Rough figures, taken from calculations and perturbed at random

[approximate hybrid DFT (HSE06)] orthorhombic hafnium oxide in No. 29, point defect Mg_Hf (remark: the host may rearrange around Mg_Hf(+1); the host may rearrange around Mg_Hf(0)): transition level above valence band (+1/0) = 0.84 eV